Learned estimates of DFT results for materials that may not exist (not simulated directly)

Calculations on Al2Ni3GeO8 (Pca2_1) with ML-r2SCAN+U yield an energy by which FM order is favored over the best competing order of -31 meV per magnetic atom.
Calculations on WCo3Ti2 (P6_3/mmc) with ML-r2SCAN meta-GGA yield a solar energy absorption of an opaque layer of 37.5 %.
With ML-r2SCAN+rVV10 shifted to the HSE06 gap, we obtain for Ba10Bi3As3 (Pnma) a Δn(λ → ∞) of 0.139.
Calculations on a beryllium vacancy in ScBe2CuS4 (Pmn2_1) (Δμ at the growth limit of lowest defect ΔH_f) with ML-r2SCAN with HSE06 band edges (remark: further charges may be stable) yield a formation energy at the VBM for charge state +2 of 1.58 eV.
With ML-r2SCAN+rVV10, we obtain for Sr2Pd2Si (P-3m1) a ρ × λ (best axis) of 11.3 ×10⁻¹⁶ Ω m².
With ML-r2SCAN meta-GGA, we obtain for Ga3PdCa4 (Pmm2) a modulus of hydrostatic compression of 40 GPa.
Calculations on ZnPtCu (C2/m) with ML-r2SCAN meta-GGA yield a P(E_F) of -3 %.
Calculations on rubidium copper trichloride (RbCuCl3) (P4_2/mbc) with ML-r2SCAN+U yield a maximum atomic magnetic moment μ_max of 0.62 Bohr magnetons.
Calculations on BeTaZr (I4/mmm) with ML-DFT (PBEsol) yield a Young's modulus of 130 GPa.
With ML-r2SCAN+rVV10, we obtain for SrYCuSe3 (Cmcm) a transverse sound velocity of 2.03 km/s.
With ML-r2SCAN meta-GGA, we obtain for AgLa2Si (Amm2) an optical dielectric constant (imaginary part, 633 nm) of 18.1.
Calculations on Ru5Cd3Li2O10 (P4) with ML-r2SCAN meta-GGA yield a cell volume per atom of 11.2 Å^3/atom.